Neural-network predictions for materials that may not exist:

With ML-r2SCAN, we obtain for crystalline Pd3W on top of a-ZrO2 (remark: a learned potential made the glass) an ideal work of separation with unrelaxed surfaces of 2.0 J m⁻².